# A fitted model's guesses for known or invented materials

When TaOsInAc in F-43m, No. 216 is calculated with ML-r2SCAN, the small-sphere absorption in water over the 400–700 nm range is 12 μm²/μm³.

When Sc5Zn2Si in I4/mcm, No. 140 is calculated with ML-r2SCAN, the small-sphere absorption in water over the 400–700 nm range is 23 μm²/μm³.

We ran ML-r2SCAN on ZrFeAuZn in I-4m2, No. 119 and found that its small-sphere absorption in water over the 400–700 nm range is 14 μm²/μm³.

When HfSc3Ga10CoIr in F-43m, No. 216 is calculated with ML-r2SCAN, the small-sphere absorption in water over the 400–700 nm range is 11 μm²/μm³.

We ran ML-r2SCAN on Ca7Pd3 in P63mc and found that its small-sphere absorption in water over the 400–700 nm range is 48 μm²/μm³.

When Sc6Ir2Ag in C2/m, No. 12 is calculated with ML-r2SCAN, the small-sphere absorption in water over the 400–700 nm range is 19 μm²/μm³.

When LaY2TaRhSe7 in P2/m is calculated with ML-r2SCAN+rVV10, the small-sphere absorption in water over the 400–700 nm range is 9 μm²/μm³.

We ran ML-r2SCAN on TaZn3Ga3 in R-3m, No. 166 and found that its small-sphere absorption in water over the 400–700 nm range is 11 μm²/μm³.

We ran ML-r2SCAN on Sr2Ni3PSn4 in P-4m2, No. 115 and found that its small-sphere absorption in water over the 400–700 nm range is 22 μm²/μm³.

We ran ML-r2SCAN on Ba2Ga2Sn3 in C2/m, No. 12 and found that its small-sphere absorption in water over the 400–700 nm range is 14 μm²/μm³.

We ran ML-r2SCAN on Sr2Zn3Ti5 in P-4m2, No. 115 and found that its small-sphere absorption in water over the 400–700 nm range is 19 μm²/μm³.

We ran ML-r2SCAN on Ge2InSn in Pmmn, No. 59 and found that its small-sphere absorption in water over the 400–700 nm range is 9 μm²/μm³.

We ran ML-r2SCAN on Si2GeAs6Pt6 in C2/m, No. 12 and found that its small-sphere absorption in water over the 400–700 nm range is 11 μm²/μm³.

We ran ML-r2SCAN on CaAuZnSn2 in I-4m2, No. 119 and found that its small-sphere absorption in water over the 400–700 nm range is 12 μm²/μm³.

When Ca3Cd8 in Immm, No. 71 is calculated with ML-r2SCAN, the small-sphere absorption in water over the 400–700 nm range is 25 μm²/μm³.

We ran ML-r2SCAN on Sc6Pd5Ag in Immm, No. 71 and found that its small-sphere absorption in water over the 400–700 nm range is 31 μm²/μm³.

We ran ML-r2SCAN on AuLa4SeS2 in P2/m and found that its small-sphere absorption in water over the 400–700 nm range is 30 μm²/μm³.

We ran ML-r2SCAN on Pd2NiSb in P4/mmm, No. 123 and found that its small-sphere absorption in water over the 400–700 nm range is 15 μm²/μm³.

We ran ML-r2SCAN on MgNi2Zn2 in C2/m, No. 12 and found that its small-sphere absorption in water over the 400–700 nm range is 19 μm²/μm³.

We ran ML-r2SCAN on ScPd8Bi2 in Immm, No. 71 and found that its small-sphere absorption in water over the 400–700 nm range is 16 μm²/μm³.

We ran ML-r2SCAN on Ce2ScZn2 in P4/mbm and found that its small-sphere absorption in water over the 400–700 nm range is 23 μm²/μm³.

We ran ML-r2SCAN on TiNb6S8 in P-3, No. 147 and found that its small-sphere absorption in water over the 400–700 nm range is 15 μm²/μm³.

When La6IrAl5 in Immm, No. 71 is calculated with ML-r2SCAN, the small-sphere absorption in water over the 400–700 nm range is 15 μm²/μm³.

When Y3O4Os2 in C2/m, No. 12 is calculated with ML-r2SCAN, the small-sphere absorption in water over the 400–700 nm range is 15 μm²/μm³.

When La5Al11Pd3Ru in Pmma, No. 51 is calculated with ML-r2SCAN, the small-sphere absorption in water over the 400–700 nm range is 15 μm²/μm³.

When La2Pt12As7 in P-3, No. 147 is calculated with ML-r2SCAN, the small-sphere absorption in water over the 400–700 nm range is 16 μm²/μm³.

We ran ML-r2SCAN on Sc3PuTe4 in Pbam, No. 55 and found that its small-sphere absorption in water over the 400–700 nm range is 14 μm²/μm³.

We ran ML-r2SCAN on Mg5Ti6Co3Rh6N11 in P-4, No. 81 and found that its small-sphere absorption in water over the 400–700 nm range is 14 μm²/μm³.

When EuPdSb in P213, No. 198 is calculated with ML-r2SCAN, the small-sphere absorption in water over the 400–700 nm range is 17 μm²/μm³.

We ran ML-r2SCAN on Mo3Rh in Pm-3n and found that its small-sphere absorption in water over the 400–700 nm range is 8.0 μm²/μm³.

When Sr3HfZr2As6 in Fm-3m, No. 225 is calculated with ML-r2SCAN, the small-sphere absorption in water over the 400–700 nm range is 15 μm²/μm³.

When BaPdBi in P-6m2, No. 187 is calculated with ML-r2SCAN+rVV10, the small-sphere absorption in water over the 400–700 nm range is 24 μm²/μm³.